{"formula": "BSr2Zn3", "sg": "C2/m, no. 12", "xc": "ML-r²SCAN", "plasmonic figure of merit −ε′/ε″ at 633 nm": 0.70}
{"formula": "Sr2Ca6IrNi", "sg": "Fm-3m", "xc": "ML-r²SCAN", "plasmonic figure of merit −ε′/ε″ at 633 nm": 0.44}